At the ML-DFT (r2SCAN) level, the (001) surface of Sc2Pd9Pt (P4/mmm) shows a surface energy σ of 1.6 J m-2.

According to ML-DFT (r2SCAN), the (1-12) surface of Hf7N8 (P-1) has a vacuum work function of 2.2 eV.

According to an ML model of a dielectric-dependent hybrid + SOC, the junction between Ba0.5Pb0.5SnO3 and K0.5Na0.5NbO3 on KNbO3(001) (remark: this method failed a lab check) has a band offset CBM(second layer) − CBM(first layer) of -0.4 eV.

At the ML-DFT (r2SCAN) level, a neutral calcium vacancy defect (Vac_Ca) in Ca6CuN (calcium copper nitride) (#12) (Ca-rich) shows an energy of formation of 1.3 eV.

At the ML-DFT (r2SCAN) level, a neutral tellurium vacancy defect (Vac_Te) in HfTi3Te (hafnium titanium telluride) (#62) (Te-rich) shows an energy of formation of 4.0 eV.

At the ML-HSE06 + SOC level, the junction between In0.3125Ga0.6875As0.5625P0.4375 and GaPSb (Sb content 12.5%) on In0.125Al0.875As(001) (remark: this method failed a lab check) shows a band offset CBM(second layer) − CBM(first layer) of 0.2 eV.

At the ML-r2SCAN+rVV10 with HSE06 band edges level, a film of tetragonal Mo3B2 (100) on MoSi2-type OsAl2 (101) (remark: this method failed a lab check) shows an n-type Schottky barrier height of 0.8 eV.

According to ML-r2SCAN+rVV10, BL NaB(OH)4 (remark: this method failed a lab check) has a work of separation of 0.56 J m-2.

At the ML-DFT (r2SCAN) level, Mn2Zr3O8 (manganese zirconium oxide) (#12) (remark: without LO-TO splitting) shows a highest-frequency Γ mode without LO–TO splitting of 660 cm⁻¹.

At the ML-DFT (r2SCAN) level, LaInGe (lanthanum indium germanide) (#156) shows a formation enthalpy of -0.7 eV per atom.

At the ML-DFT (r2SCAN) level, NaLiTiMnP2O8 (P21/m) shows a predicted band gap of 1.1 eV.

At the ML-r2SCAN+rVV10 level, Im-3m Na(100) on I4/mmm TiAl3(001) (remark: this method failed a lab check) shows a work of separation of 1.1 J m-2.

At the ML-r2SCAN with HSE06 band edges level, a native oxygen interstitial (O_i) in Tl6Si2O7 (#147) (remark: further charges may be stable) shows a trap level E_t − E_v (+1/0) of 0.4 eV.

According to an ML model of a dielectric-dependent hybrid + SOC, PbZrO3/SrSn0.5Ti0.5O3 on SrHfO3(001) (remark: this method failed a lab check) has a band offset VBM(first layer) − VBM(second layer) of 1.1 eV.

According to ML-r2SCAN with HSE06's shift, glassy Si–Al–O–N (21.5 at.% Si, 21.5 at.% Al, 20.5 at.% O and 36.5 at.% N) (remark: a learned potential made the glass; this method failed a lab check) has a predicted E_g (Tauc) of 4.8 eV.

According to ML-r2SCAN+rVV10 with HSE06 band edges, tetragonal Ba2ZrO4 (001) on top of cubic CaS (100) has a band offset VBM(film) − VBM(substrate) of -1.3 eV.